{"formula": "Sr₂AgN", "sg": "R-3m", "xc": "ML-r2SCAN", "ε_s": 29}
{"formula": "MoC(11-20)/LaBO₃(011) Schottky contact", "xc": "ML-r2SCAN+rVV10 with HSE06 band edges", "remark": "this method failed a lab check", "Schottky barrier height for electrons [eV]": 2.5}
{"formula": "Cu₂InAlSeS₃", "sg": "P1", "case": "indium-site tin (SnIn)", "xc": "an ML model of the study of a defect (r2SCAN, against HSE06's band edges)", "remark": "further charges may be stable", "defect formation enthalpy at mid-gap E_F under the growth conditions most favourable to the defect [eV]": 0.6}
{"formula": "BiVO4", "sg": "I41/amd", "case": "Au on V's site", "xc": "ML-HSE06", "remark": "further charges may be stable", "(+1/0) charge transition level above the VBM [eV]": 1.0}
{"formula": "CsY₂CuSSe₃", "sg": "Cmcm", "case": "neutral vacant sulfur site (VS), in the sulfur-rich limit", "xc": "ML-r2SCAN+rVV10", "ΔE_f [eV]": 4.7}
{"formula": "Ge₂₄Sb₃₈Te₂₀Se₁₈ glass", "xc": "ML-r2SCAN+rVV10", "remark": "a learned potential made the glass", "formation energy per atom [eV per atom]": 0.0}
{"formula": "(1 1 0) Sr₂ZnCuO₆ surface", "sg": "Fm-3m", "xc": "ML-r2SCAN", "E_surf [J/m2]": 0.8}
{"formula": "Ta(110) deposited on La-terminated La₂SiO₅(010)", "xc": "ML-r2SCAN+rVV10 with HSE06 band edges", "Schottky barrier height for electrons [eV]": 1.8}
{"formula": "amorphous HfO₂–Ir₃Zr interface", "xc": "ML-r2SCAN", "remark": "a learned potential made the glass", "work of separation W_sep without relaxation [J/m2]": 3.0}
{"formula": "Si₆Sb₂₆Te₁₈Se₅₀ glass", "xc": "ML-r2SCAN+D3", "remark": "a learned potential made the glass", "estimated band gap excluding tail states [eV]": 1.3}
{"formula": "Sn₀.₀₆₂₅Si₀.₉₃₇₅/Sn₀.₁₂₅Si₀.₈₇₅ heterojunction grown on GaAs₀.₈₁₂₅P₀.₁₈₇₅(001)", "xc": "ML-HSE06 with spin–orbit coupling", "remark": "this method failed a lab check", "valence band discontinuity ΔE_v (positive if higher in the first layer) [eV]": -0.1}
{"formula": "79.2Al₂O₃·9.4La₂O₃·11.3SrO glass", "xc": "ML-r2SCAN", "remark": "a learned potential made the glass", "static k value": 10}
{"formula": "RbCoPuCl₆", "sg": "P312", "xc": "ML-r2SCAN+U+rVV10", "effective hole mass [m0]": 32}
{"formula": "Bi₀.₅La₀.₅AlO₃/AgSbO₃ heterojunction grown on NaSbO₃(001)", "xc": "an ML model of a dielectric-dependent hybrid with spin–orbit coupling", "remark": "this method failed a lab check", "conduction band discontinuity ΔE_c (positive if higher in the second layer) [eV]": -2.8}
{"formula": "CaSc₂Te₄", "sg": "R-3m", "case": "neutral vacant tellurium site (VTe), in the tellurium-rich limit", "xc": "ML-r2SCAN+rVV10", "ΔE_f [eV]": 3.5}
{"formula": "Sr₂InSbTe₅", "sg": "Cmc2₁", "xc": "ML-r2SCAN", "optical dielectric constant calculated with r2SCAN": 11}